# Surrogate-model predictions (not simulated directly)

SrCo$_3$(P$_2$O$_7$)$_2$ in P2$_1$/c, no. 14 was studied in ML-r2SCAN+U and HSE06, where its static dielectric constant κ equals 7.5.
Within ML-DFT-HSE06, Rb$_3$NaCe$_2$S$_6$ in C2/m, no. 12 is found to have a static dielectric constant κ of 12.6.
NaErCr$_2$O$_8$ in I$\bar{4}$, no. 82 was studied in ML-r2SCANh, where its static dielectric constant κ equals 11.8.
Within ML-DFT-HSE06, YAlN2 in C2/c is found to have a static dielectric constant κ of 21.2.
CaMg$_5$Nb$_2$O$_2$N$_6$ in P4bm, no. 100 was studied in ML-DFT-r2SCAN, where its static dielectric constant κ equals 35.0.
Cs$_2$LiY$_{12}$H$_9$O$_{24}$ in R3m, no. 160 was studied in ML-DFT-r2SCAN, where its static dielectric constant κ equals 12.5.
BaTe(AsO4)2 in C2/m was studied in ML-r2SCAN+U and HSE06, where its static dielectric constant κ equals 17.8.
BeIn$_2$SiO$_6$ in C2, no. 5 was studied in ML-r2SCAN and HSE06, where its static dielectric constant κ equals 9.4.
Within ML-r2SCANh, Na$_3$LaSe$_3$ in Pm$\bar{3}$m, no. 221 is found to have a static dielectric constant κ of 12.8.
Within ML-r2SCAN+U, with HSE06's ε∞, Mn$_2$CrSbO$_6$ in R3, no. 146 is found to have a static dielectric constant κ of 13.4.
Within ML-DFT-HSE06, orthorhombic HfNbO3N in No. 29 is found to have a static dielectric constant κ of 27.6.
CdCu$_4$Se$_3$S$_4$O$_8$ in Cmcm, no. 63 was studied in ML-DFT-r2SCAN, where its static dielectric constant κ equals 8.0.
InScO$_3$ in Pnma, no. 62 was studied in ML-DFT-r2SCAN, where its static dielectric constant κ equals 28.9.
VAsO5 in Cc was studied in ML-r2SCANh, where its static dielectric constant κ equals 9.9.
Fr$_2$AuAs in P1, no. 1 was studied in ML-DFT-r2SCAN, where its static dielectric constant κ equals 12.4.
Within ML-r2SCAN+rVV10, NaCrSe$_2$ in R$\bar{3}$m, no. 166 is found to have a static dielectric constant κ of 12.1.
Within ML-r2SCAN and HSE06, Ba2NdRuO6 in C2/m is found to have a static dielectric constant κ of 26.8.
Rb$_3$Ta$_5$O$_{14}$ in P$\bar{6}$2m, no. 189 was studied in ML-DFT-r2SCAN, where its static dielectric constant κ equals 48.5.
Within ML-DFT-r2SCAN, CsSb$_2$F$_7$ in C2/c, no. 15 is found to have a static dielectric constant κ of 9.1.
Within ML-DFT-r2SCAN, AlIn$_2$CuNi$_2$O$_8$ in P$\bar{1}$, no. 2 is found to have a static dielectric constant κ of 13.9.
Sr3Bi2O in Pbam was studied in ML-PBEsol+U, where its static dielectric constant κ equals 18.5.
Within ML-DFT-r2SCAN, MgCd$_2$P$_2$ in P$\bar{3}$m1, no. 164 is found to have a static dielectric constant κ of 36.7.
Within ML-DFT-r2SCAN, La$_3$In$_5$S$_{12}$ in C2/m, no. 12 is found to have a static dielectric constant κ of 19.4.
Within ML-DFT-r2SCAN, MgZrZnO$_4$ in Pmmm, no. 47 is found to have a static dielectric constant κ of 22.2.